Estimates for ideal, clean interfaces

Calculations on the YGa2 (0001) (P6/mmm)/W2C (101) (Pbcn) interface with ML-r2SCAN+rVV10 yield an ideal work of separation of 3.5 J m-2.

Calculations on an Au (001)/Pt-terminated PtCoO2 (0001) stack with ML-r2SCAN+rVV10 (remark: this method has passed no lab check, and failed one on pairs that react) yield an ideal work of separation of 4 J m-2.